Calculated results with some random noise added

When an Al substitutional on Si neighboring a Mg substitutional on Si in alpha-quartz silicon dioxide [P3_221] is calculated with approximate DFT-HSE06 (remark: the host may rearrange around Al_Si–Mg_Si(+2); the host may rearrange around Al_Si–Mg_Si(+1)), the (+/2+) charge transition level above the VBM is -0.07 eV.
We ran approximate DFT-HSE06 on a Be substitutional on Al in α-aluminium oxide and found that its (0/+) charge transition level above the VBM is 0.24 eV.
We ran approximate DFT-r2SCAN on Mg hopping between interstitial positions in titania [P4_2/mnm] (rutile, doubly positive) and found that its migration barrier height along [0 0 1] is 0.55 eV.
When a W substitutional on Hf neighboring a native O interstitial in ordered Hf0.5Zr0.5O2 [Pc] (atomically ordered alloy) is calculated with approximate DFT-HSE06, the complex binding energy (W_Hf^0 + O_i^2- → (W_Hf-O_i)^2-, > 0 is attractive) is -0.08 eV.
We ran approximate DFT-HSE06 on a native O interstitial in bixbyite indium sesquioxide and found that its (2−/0) charge transition level above the VBM is 2.69 eV.
We ran approximate DFT-HSE06 on a Cl substitutional on O neighboring a Zn substitutional on Cu in cuprite dicopper oxide (remark: the host may rearrange around Cl_O–Zn_Cu(-2); the host may rearrange around Cl_O(-1)) and found that its complex binding energy (E_F at the CBM, > 0 is attractive) is 1.01 eV.
When Ru migration by the interstitial mechanism in WSe2 [P63/mmc] (bulk 2H, charge 0, unpaired electrons: 2) is calculated with approximate DFT-HSE06, the migration barrier in the (0 0 1) plane is 0.52 eV.
We ran approximate DFT-HSE06 on a B substitutional on Si neighboring a Sc substitutional on Si in 4H-silicon carbide (remark: at or just beyond a band edge in HSE06) and found that its (0/+) charge transition level above the VBM is 0.37 eV.
We ran approximate DFT-HSE06 on a Cl substitutional on S neighboring a Nb substitutional on W in tungstenite (tungsten disulphide) [P6_3/mmc] and found that its complex binding energy (Cl_S^+ + Nb_W^- → (Cl_S-Nb_W)^0, > 0 is attractive) is 0.82 eV.
When N on O's site next to O on N's site in Si2N2O [Cmc21] is calculated with approximate DFT-HSE06, the (0/+) charge transition level above the VBM is 1.33 eV.
We ran approximate DFT-HSE06 on N on O's site next to Sc on Mg's site in MgO [Fm-3m] and found that its complex binding energy (N_O^+ + Sc_Mg^+ → (N_O-Sc_Mg)^2+, > 0 is attractive) is -0.72 eV.
We ran approximate DFT-HSE06 on a Nb substitutional on Mo neighboring a Mo vacancy in 2H-molybdenum(IV) sulfide and found that its (2−/−) charge transition level above the VBM is 0.94 eV.
We ran approximate DFT-HSE06 on C on N's site next to Zn on Ga's site in wurtzite GaN [P63mc] and found that its complex binding energy (C_N^- + Zn_Ga^- → (C_N-Zn_Ga)^2-, > 0 is attractive) is -0.78 eV.
When Al on Sc's site next to N on O's site in cubic Sc2O3 [Ia-3] is calculated with approximate DFT-HSE06, the complex binding energy (Al_Sc^0 + N_O^0 → (Al_Sc-N_O)^0, > 0 is attractive) is -0.13 eV.
We ran approximate DFT-r2SCAN on Zn migration by the interstitial mechanism in CdTe [F-43m] (zinc-blende, charge +2) and found that its migration barrier for 3D diffusion is 0.51 eV.
We ran approximate DFT-HSE06 on H in an interstitial position in tetragonal stannous oxide (remark: at or just beyond a band edge in HSE06) and found that its (−/+) charge transition level below the CBM is 0.1 eV.
We ran approximate DFT-HSE06 on a F substitutional on O neighboring an Y vacancy in bixbyite yttrium(III) oxide (remark: at or just beyond a band edge in HSE06) and found that its (4−/2−) charge transition level above the VBM is 6.45 eV.
We ran approximate DFT-r2SCAN on Au hopping between interstitial positions in aluminum nitride (singly positive) and found that its migration barrier in the (0 0 1) plane is 1.06 eV.
We ran approximate DFT-HSE06 on a substitutional As impurity neighboring N in an interstitial position in silicon and found that its (0/2+) charge transition level above the VBM is -0.38 eV.
We ran approximate DFT-HSE06 on a C substitutional on O neighboring a Sc substitutional on Zr in monoclinic zirconium oxide and found that its complex binding energy (neutral defects, > 0 is attractive) is 2.6 eV.
We ran approximate DFT-HSE06 on a Sb substitutional on Si neighboring a Sn substitutional on Ge in zinc-blende Si0.5Ge0.5 (atomically ordered alloy) (remark: Sn_Ge(0) can rearrange into a lower defect) and found that its complex binding energy (neutral defects, > 0 is attractive) is 0.11 eV.
We ran approximate DFT-HSE06 on an Ag substitutional on Zn neighboring a S substitutional on O in zinc(II) oxide (remark: Ag_Zn–S_O(+5) can rearrange into a lower defect; Ag_Zn–S_O(+5) has rearranged away from the named sites; the host may rearrange around Ag_Zn–S_O(+5); Ag_Zn–S_O(+5) may not be converged) and found that its (3+/5+) charge transition level above the VBM is 0.83 eV.
We ran approximate DFT-HSE06 on B on Ga's site next to Si on Ga's site in zinc-blende GaAs [F-43m] and found that its complex binding energy (B_Ga^0 + Si_Ga^+ → (B_Ga-Si_Ga)^+, > 0 is attractive) is -0.13 eV.
When Br migration by the interstitial mechanism in BeO [P63mc] (wurtzite, charge -1) is calculated with approximate DFT-HSE06, the migration barrier for 3D diffusion is 2.24 eV.
When an Al substitutional on Si neighboring an Y substitutional on Zr in zircon (ZrSiO4) is calculated with approximate DFT-HSE06, the complex binding energy (E_F at midgap, > 0 is attractive) is -0.43 eV.
We ran approximate DFT-HSE06 on a Sr substitutional on Hf in ferroelectric orthorhombic hafnium dioxide (remark: the host may rearrange around Sr_Hf(+1)) and found that its (0/+) charge transition level below the CBM is 5.23 eV.
When a Sr substitutional on La neighboring an O vacancy in hexagonal lanthanum(III) oxide [P-3m1] is calculated with approximate DFT-HSE06, the (0/+) charge transition level below the CBM is 1.26 eV.
When Sn hopping between interstitial positions in indium(III) phosphide (doubly positive) is calculated with approximate DFT-r2SCAN, the migration barrier for 3D diffusion is 0.46 eV.
We ran approximate DFT-HSE06 on As on Ge's site next to F on O's site in rutile GeO2 [P42/mnm] and found that its complex binding energy (neutral defects, > 0 is attractive) is 1.63 eV.
When Ti on Ga's site next to interstitial H in beta-Ga2O3 [C2/m] is calculated with approximate DFT-HSE06, the complex binding energy (neutral defects, > 0 is attractive) is -0.22 eV.
We ran approximate DFT-HSE06 on O hopping between interstitial positions in gallium(III) phosphide (net charge 0) and found that its migration barrier for 3D diffusion is 2.67 eV.
We ran approximate DFT-HSE06 on Be on C's site next to N on C's site in C [Fd-3m] and found that its complex binding energy (Be_C^0 + N_C^+ → (Be_C-N_C)^+, > 0 is attractive) is 1.88 eV.